{"formula": "Ti4Ni2Ga5", "sg": "P2/m", "xc": "ML-r²SCAN", "imaginary part of the interband dielectric function at 5 eV": 12}
{"formula": "V4AgZn", "sg": "P4/mmm", "xc": "ML-r²SCAN", "imaginary part of the interband dielectric function at 5 eV": 7.1}
{"formula": "CeNiGa", "sg": "P-62m", "xc": "ML-r²SCAN", "imaginary part of the interband dielectric function at 5 eV": 9}
{"formula": "Fe2Ni3Pd2Pt", "sg": "P-1", "xc": "ML-r²SCAN", "imaginary part of the interband dielectric function at 5 eV": 5.6}
{"formula": "URuFe", "sg": "P-62m", "xc": "ML-r²SCAN", "imaginary part of the interband dielectric function at 5 eV": 12}
{"formula": "Sc6CdSb2", "sg": "P-62m", "xc": "ML-r²SCAN", "imaginary part of the interband dielectric function at 5 eV": 7.7}
{"formula": "Pd5PtAl2", "sg": "Pbam", "xc": "ML-r²SCAN", "imaginary part of the interband dielectric function at 5 eV": 5.5}
{"formula": "CaRh2SnGe", "sg": "I4mm", "xc": "ML-r²SCAN", "imaginary part of the interband dielectric function at 5 eV": 6.3}
{"formula": "AgPdAu2", "sg": "P4/mmm", "xc": "ML-r²SCAN", "imaginary part of the interband dielectric function at 5 eV": 4.7}
{"formula": "SrMgZn2", "sg": "P2/m", "xc": "ML-r²SCAN", "imaginary part of the interband dielectric function at 5 eV": 2.9}
{"formula": "La5Ga5Al2", "sg": "C2/m", "xc": "ML-r²SCAN", "imaginary part of the interband dielectric function at 5 eV": 9}
{"formula": "Nb4CuAlC2", "sg": "P-6m2", "xc": "ML-r²SCAN", "imaginary part of the interband dielectric function at 5 eV": 11}
{"formula": "Ca2Pt3AgZn4", "sg": "P-4m2", "xc": "ML-r²SCAN", "imaginary part of the interband dielectric function at 5 eV": 4.4}
{"formula": "Nb2GaRh5B2", "sg": "F-43m", "xc": "ML-r²SCAN", "imaginary part of the interband dielectric function at 5 eV": 12}
{"formula": "MgAu6In", "sg": "I4/mmm", "xc": "ML-r²SCAN", "imaginary part of the interband dielectric function at 5 eV": 4.5}
{"formula": "Y2Au3Cu", "sg": "P6_3/mmc", "xc": "ML-r²SCAN", "imaginary part of the interband dielectric function at 5 eV": 6.4}
{"formula": "Ca3Ag2Zn", "sg": "P4/mmm", "xc": "ML-r²SCAN", "imaginary part of the interband dielectric function at 5 eV": 3.5}
{"formula": "Bi8Se3", "sg": "Pmmm", "xc": "ML-r2SCAN+rVV10", "imaginary part of the interband dielectric function at 5 eV": 4.0}
{"formula": "Rh3Ni7Ge2", "sg": "I4/mmm", "xc": "ML-r²SCAN", "imaginary part of the interband dielectric function at 5 eV": 6.7}
{"formula": "YCo6As4", "sg": "P-6m2", "xc": "ML-r²SCAN", "imaginary part of the interband dielectric function at 5 eV": 10}
{"formula": "MnZnSiRhAu6", "sg": "Cmcm", "xc": "ML-r²SCAN", "imaginary part of the interband dielectric function at 5 eV": 6.4}
{"formula": "Ta2ZnPt", "sg": "Cmmm", "xc": "ML-r²SCAN", "imaginary part of the interband dielectric function at 5 eV": 11}
{"formula": "Ca5Ga2Sn5", "sg": "C2/m", "xc": "ML-r²SCAN", "imaginary part of the interband dielectric function at 5 eV": 5.5}
{"formula": "Sc3Co49Pd8", "sg": "I4_1md", "xc": "ML-r²SCAN", "imaginary part of the interband dielectric function at 5 eV": 5.5}